Rough figures, taken from calculations and perturbed at random

Crystal & Symmetry & Case & Functional & Result \\
\hline
wurtzite GaN & P63mc & Mn on Ga's site next to interstitial Li & approximate HSE06 hybrid DFT & pair binding energy for (Mn$_{Ga}$–Li$_{i}$)$^{2+}$ from Mn$_{Ga}^{1+}$ + Li$_{i}^{1+}$ (> 0 is attractive) -0.35 eV \\
monoclinic HfO$_{2}$ & - & Sn$_{Hf}$–Cu$_{i}$ pair & approximate HSE06 hybrid DFT & pair binding energy for (Sn$_{Hf}$–Cu$_{i}$)$^{1-}$ from Sn$_{Hf}^{2-}$ + Cu$_{i}^{1+}$ (> 0 is attractive) 0.6 eV \\
zincblende SiC & - & V$_{C}$–V$_{C}$ pair & approximate HSE06 hybrid DFT & pair binding energy for neutral pair from neutral constituents (> 0 is attractive) 1.67 eV \\